Machine-learning estimates, not calculations

Within ML-estimated hybrid DFT (HSE06), a nearest-neighbor Sc_Zr–Li_i pair in baddeleyite (zirconia) is found to have a binding energy (positive if they attract) (Sc_Zr(-1) + Li_i(+1) → Sc_Zr–Li_i(0)) of 0.48 eV.

A nearest-neighbor Ca_Ga–O_i pair in InGaZnO4 (IGZO) [P2/m] (an ordered alloy) was studied in surrogate hybrid DFT (HSE06) (remark: shallow levels aren't counted), where its transition level above valence band (+2/+1) equals 0.15 eV.

Within estimated hybrid DFT (HSE06), a nearest-neighbor Na_Hf–O_i pair in monoclinic hafnium oxide is found to have a binding energy (positive if they attract) (Na_Hf(-1) + O_i(0) → Na_Hf–O_i(-1)) of 1.53 eV.

A nearest-neighbor Mo_Ga–V_As pair in GaAs (gallium arsenide) was studied in ML-predicted hybrid DFT (HSE06), where its binding energy (positive if they attract) (between neutral defects) equals 1.56 eV.